Machine-learning estimates, not calculations

| formula | theory | remark | interfacial work of separation [J m⁻²] |
|---|---|---|---|
| Fm-3m tantalum nitride (100)/P4/mbm Nb$_{3}$B$_{2}$(110) | ML-estimated r2SCAN+rVV10 | - | 3.97 |
| Pnnm Pd$_{2}$B(110)/P6$_{3}$mc copper(I) iodide (10-10) | ML-estimated r2SCAN+rVV10 | this method failed a lab check: work of separation | 1.25 |
| R-3m PdCoO$_{2}$(0001)/P6/mmm zirconium diboride (11-20) | ML-estimated r2SCAN+rVV10 | - | 5.32 |
| Im-3m Cr(110)/I222 Ag2BaSnSe4(001) stack | ML-estimated r2SCAN+rVV10 | this method failed a lab check: work of separation | 2.1 |